Estimated by a model fitted to DFT

We ran ML-r2SCAN+rVV10 on HfO₂ (010) (Pbca)/rhombohedral BaGeF₆ (101̄0) and found that its interface separation energy is 0.86 J m⁻².
We ran ML-r2SCAN+rVV10 on cubic YMg (111)/monoclinic Ta₂Te₃ (201̄) and found that its interface separation energy is 1.5 J m⁻².
We ran ML-r2SCAN+rVV10 on cubic TiC (100)/cubic ZrN (100) and found that its interface separation energy is 1.82 J m⁻².
We ran ML-r2SCAN+rVV10 on tetragonal CuAu (110)/hexagonal WB₂ (0001) and found that its interface separation energy is 4.23 J m⁻².
When the fluorite-structured CdF₂ (110)/Pb (001) interface is calculated with ML-r2SCAN+rVV10 (remark: this method failed a lab check: a work of adhesion's change between two substrates), the work of interfacial separation per unit area is 0.65 J m⁻².
We ran ML-r2SCAN+rVV10 on hexagonal Y₅Si₃ (101̄0)/tetragonal K₂UO₄ (001) (remark: this method failed a lab check: work of separation) and found that its interface separation energy is 1.13 J m⁻².
We ran ML-r2SCAN+rVV10 on P-3m1 Ni2In3(01-11) on Fm-3m HoTe(100) and found that its interface separation energy is 1.29 J m⁻².
We ran ML-r2SCAN+rVV10 on orthorhombic W₂C (101)/trigonal Nd₂O₂Se (0001) (remark: this method failed a lab check: work of separation) and found that its interface separation energy is 2.09 J m⁻².
We ran ML-r2SCAN+rVV10 on P4/nmm ZrSiSe(001) on P-421c Pd4S(110) and found that its interface separation energy is 1.53 J m⁻².
We ran ML-r2SCAN+rVV10 on hexagonal Os (0001)/tetragonal BaTiO₃ (110) (remark: this method failed a lab check: work of separation) and found that its interface separation energy is 1.35 J m⁻².
When cubic Cu (111)/cubic ZnTe (111)B is calculated with ML-r2SCAN+rVV10 (remark: this method failed a lab check: work of separation), the interface separation energy is 1.04 J m⁻².
We ran ML-r2SCAN+rVV10 on cubic HoTl (110)/hexagonal Co (101̄0) and found that its interface separation energy is 3.12 J m⁻².
We ran ML-r2SCAN+rVV10 on R-3m Bi(0001) on R-3m KHoS2(0001) (remark: this method failed a lab check: work of separation) and found that its interface separation energy is 0.24 J m⁻².
When P213 CoSi(111) on R-3m RbHoO2(0001) is calculated with ML-r2SCAN+rVV10 (remark: this method failed a lab check: work of separation), the interface separation energy is 0.59 J m⁻².
When C2/m Hf2Te(001) on P-4m2 Si3Ge(112) [diamond structure (110)] is calculated with ML-r2SCAN+rVV10 (remark: this method failed a lab check: work of separation), the interface separation energy is 1.37 J m⁻².
We ran ML-r2SCAN+rVV10 on hexagonal Co (101̄0)/hexagonal Ti₃Al (101̄0) and found that its interface separation energy is 4.68 J m⁻².